According to ML-r2SCAN meta-GGA, Zr₃Ti₃V₁₅N₂₃ [Pmmm, No. 47] has a bulk modulus K of 274 GPa.
At the ML-r2SCAN with HSE06 band edges level, BaGe6 on Si(001) (remark: this method failed a lab check) shows an E_c − E_F at the interface of 0.55 eV.
According to ML-r2SCAN meta-GGA, N in hcp Co at 750 K has a segregation free energy at grain boundaries (ΔF_seg) of -0.50 eV.
At the ML-r2SCAN+rVV10 level, the neutral V_S defect in CuPtIrS₄ [Imma, No. 74] (S-rich) shows a defect formation energy of 2.57 eV.